A fitted model's guesses for real and hypothetical materials.

When trigonal SrTiWO6 in No. 163 is calculated with ML-r²SCAN shifted to the HSE06 gap, the Abbe number is 24.1. We ran ML-r²SCAN+rVV10 shifted to the HSE06 gap on trigonal Cs3AgMg2Cl8 in No. 164 and found that its Abbe number is 51.2. When monoclinic Cs2Na2B10O17 in No. 15 is calculated with ML-r²SCAN shifted to the HSE06 gap, the Abbe number is 80. We ran ML-r²SCAN+U shifted to the HSE06 gap on Cs2SrY2O7 in I4/mmm and found that its Abbe number is 20.0. We ran ML-r²SCAN+rVV10 shifted to the HSE06 gap on triclinic O28H34Ga4 in No. 2 and found that its Abbe number is 68. When orthorhombic Pt15IrSe16 in No. 69 is calculated with ML-r²SCAN shifted to the HSE06 gap, the Abbe number is 7.8. When SmBi3S6 in P21/m is calculated with ML-r²SCAN shifted to the HSE06 gap, the Abbe number is 7.0. We ran ML-r²SCAN shifted to the HSE06 gap on rhombohedral ScRhF6 in No. 148 and found that its Abbe number is 38.8. When monoclinic Cs2TlNa3F6 in No. 12 is calculated with ML-r²SCAN shifted to the HSE06 gap, the Abbe number is 36.0. When cubic Fr2KGdBr6 in No. 225 is calculated with ML-r²SCAN+rVV10 shifted to the HSE06 gap, the Abbe number is 43.2. When C3H4S4Na2O7 in C2/c is calculated with ML-r²SCAN+rVV10 shifted to the HSE06 gap, the Abbe number is 23.0. We ran ML-r²SCAN+rVV10 shifted to the HSE06 gap on C14H19Br in P-1 and found that its Abbe number is 32.8. We ran ML-r²SCAN shifted to the HSE06 gap on monoclinic Mg3ZnV4O14 in No. 6 and found that its Abbe number is 22.5. We ran ML-r²SCAN+U shifted to the HSE06 gap on orthorhombic LaCoO3 in No. 62 and found that its Abbe number is 7.0. When trigonal AcBaIO6 in No. 149 is calculated with ML-r²SCAN shifted to the HSE06 gap, the Abbe number is 46.4. When monoclinic C12H14Ga2O4Se in No. 7 is calculated with ML-r²SCAN+rVV10 shifted to the HSE06 gap, the Abbe number is 27.5. When monoclinic LaTaTe4 in No. 15 is calculated with ML-r²SCAN shifted to the HSE06 gap, the Abbe number is 6.7. When triclinic Se4H12F2Ga2N2Cl8P2 in No. 2 is calculated with ML-r²SCAN+rVV10 shifted to the HSE06 gap, the Abbe number is 31.6. We ran ML-r²SCAN+rVV10 shifted to the HSE06 gap on monoclinic RbPaTe2Cl in No. 11 and found that its Abbe number is 11.7. When monoclinic Na2YClO6 in No. 14 is calculated with ML-r²SCAN shifted to the HSE06 gap, the Abbe number is 51.1. When monoclinic C14H21BrO in No. 4 is calculated with ML-r²SCAN+rVV10 shifted to the HSE06 gap, the Abbe number is 39.2. We ran ML-r²SCAN+rVV10 shifted to the HSE06 gap on cubic Bi2CuScCl6 in No. 225 and found that its Abbe number is 8.7. When C13H15AsO5 in P-1 is calculated with ML-r²SCAN+rVV10 shifted to the HSE06 gap, the Abbe number is 22.5. We ran ML-r²SCAN shifted to the HSE06 gap on monoclinic Sr(OH)F in No. 12 and found that its Abbe number is 73. When orthorhombic Ra2CeO4 in No. 55 is calculated with ML-r²SCAN shifted to the HSE06 gap, the Abbe number is 29.4. When tetragonal KLiPrTaO5 in No. 129 is calculated with ML-r²SCAN shifted to the HSE06 gap, the Abbe number is 43.5. When orthorhombic PaTaO5 in No. 17 is calculated with ML-r²SCAN shifted to the HSE06 gap, the Abbe number is 29.6. We ran ML-r²SCAN+rVV10 shifted to the HSE06 gap on tetragonal In2B9H16C9N4 in No. 78 and found that its Abbe number is 19.0. When tetragonal CaCu2F8 in No. 82 is calculated with ML-r²SCAN shifted to the HSE06 gap, the Abbe number is 18.6. When trigonal TlSrRhCl6 in No. 163 is calculated with ML-r²SCAN+rVV10 shifted to the HSE06 gap, the Abbe number is 15.1. We ran ML-r²SCAN shifted to the HSE06 gap on trigonal ZnTiWO6 in No. 163 and found that its Abbe number is 19.8. When triclinic Sn2(SO4)3 in No. 2 is calculated with ML-r²SCAN shifted to the HSE06 gap, the Abbe number is 34.6.